Estimates, from a fitted model

# ML-estimated ΔH_f [eV per atom]
Rb6YbMn3Br21, -1.51
V3In, -0.06
cubic Zn6MnO8 (Fm-3m), -1.76
Pd2Pt, -0.02
ZrSn, -0.69
Gd2W3O12 (gadolinium tungstate), -2.73
GdMn, -0.09
Zn2Sb2O7, -1.69